Estimated by a model fitted to DFT

TaN (112̄0) [P6̄2m] on Ti (101̄0) by ML-r2SCAN+rVV10 → work of separation 5.4 J/m²
Y₅Si₃ (101̄0) on SrZn₂As₂ (101̄1) by ML-r2SCAN+rVV10 (remark: this method failed a lab check: work of separation) → work of separation 1.72 J/m²
P63/mmc Be(0001) on Im-3m Li(110) by ML-r2SCAN+rVV10 → work of separation 2.02 J/m²
Pb(001) on Re-ended ReB2(0001) (rhenium diboride structure) by ML-r2SCAN+rVV10 (remark: this method has passed no lab check, and failed one on pairs that react) → work of separation 2.41 J/m²
NdAlO₃ (0001) on hexagonal GaN (101̄0) by ML-r2SCAN+rVV10 → work of separation 1.77 J/m²
Sb(0001) on AlF3(01−12) (rhombohedral trifluoride structure) by ML-r2SCAN+rVV10 (remark: this method failed a lab check: a work of adhesion's change between two substrates) → work of separation 0.23 J/m²
Cr₅B₃ (101) on hexagonal C (0001) by ML-r2SCAN+rVV10 → work of separation 1.01 J/m²
CuAlS₂ (110) on Sc₄C₃ (110) by ML-r2SCAN+rVV10 → work of separation 2.44 J/m²
Ta₂C (0001) on Y₆WO₁₂ (112̄0) by ML-r2SCAN+rVV10 (remark: this method failed a lab check: work of separation) → work of separation 1.54 J/m²
BaAg₅ (0001) on YPt₃ (110) by ML-r2SCAN+rVV10 → work of separation 3.03 J/m²
LaRu₂ (100) on HfB₂ (112̄0) by ML-r2SCAN+rVV10 → work of separation 4.29 J/m²
Mo (110) on GdGaO₃ (100) by ML-r2SCAN+rVV10 (remark: this method failed a lab check: work of separation) → work of separation 2.19 J/m²
Pm-3m FeRh(100) on I41/amd Sn(110) by ML-r2SCAN+rVV10 → work of separation 2.81 J/m²
K (110) on InSb (110) by ML-r2SCAN+rVV10 (remark: this method failed a lab check: work of separation) → work of separation 0.79 J/m²
ScSi (010) on SrPd₂ (110) by ML-r2SCAN+rVV10 → work of separation 2.79 J/m²
P63/mmc Tl(0001) on F-43m AlP(110) by ML-r2SCAN+rVV10 (remark: this method failed a lab check: work of separation) → work of separation 0.52 J/m²